Estimated by a model fitted to DFT

When the nearest-neighbour pair of the N-on-O substitution and substitutional Na on the Hf site in monoclinic HfO2 is calculated with surrogate HSE06 (remark: shallow levels aren't counted), the thermodynamic 0/-1 level above the valence band is 2.28 eV.

We ran estimated HSE06 on the nearest-neighbour configuration of Cl occupying one O site and one Cd atom in place of a host Zr atom in monoclinic ZrO2 (space group P21/c) (remark: shallow levels aren't counted) and found that its +3/+1 thermodynamic level (from VBM) is 0.59 eV.

When Te substituting for N beside a Sn atom occupying a Si site in β-Si3N4 is calculated with ML-HSE06 (remark: shallow levels aren't counted), the +2/+1 ionization level above the VBM is 0.51 eV.

When Ge substituting for Si and the Bi_Si substitutional defect on neighbouring sites in 4H-SiC (space group P63mc) is calculated with ML-estimated HSE06 (remark: shallow levels aren't counted), the thermodynamic charge transition level (+1/-1) from the valence band is 2.43 eV.

When the Pd_Si-N_i pair in diamond cubic Si (space group Fd-3m) is calculated with ML-HSE06 (remark: shallow levels aren't counted), the 0/-1 thermodynamic level (from VBM) is 0.75 eV.

We ran ML-estimated HSE06 on the nearest-neighbour pair of one Co atom in an interstitial position and a single Co interstitial in β-Ga2O3 (remark: shallow levels aren't counted) and found that its position of the +4/+3 level above the VBM is 2.02 eV.

When the Ge_Zn-V_Zn complex in zincite (ZnO) is calculated with estimated HSE06 (remark: shallow levels aren't counted), the ε(+1/0) above the valence band maximum is 0.44 eV.

We ran ML-predicted HSE06 on Ba on Al's site next to interstitial O in α-Al2O3 (remark: shallow levels aren't counted) and found that its ε(+3/+2) above the valence band maximum is 0.02 eV.

We ran estimated HSE06 on As on O's site next to Li on Si's site in orthorhombic Si2N2O (remark: shallow levels aren't counted) and found that its transition level above valence band (-2/-3) is 4.29 eV.

We ran ML-HSE06 on a nearest-neighbor pair of interstitial F and Mg on the Ge site in alpha-quartz GeO2 (space group P3121) (remark: shallow levels aren't counted) and found that its thermodynamic 0/-1 level above the valence band is 2.04 eV.

When interstitial Cu next to interstitial Fe in cubic In2O3 is calculated with estimated HSE06 (remark: shallow levels aren't counted), the +4/+3 ionization level above the VBM is 0.75 eV.

When Br on the N sublattice with Li occupying one Ga site as its nearest neighbour in wurtzite GaN is calculated with estimated HSE06 (remark: shallow levels aren't counted), the transition level above valence band (+2/+1) is 0.09 eV.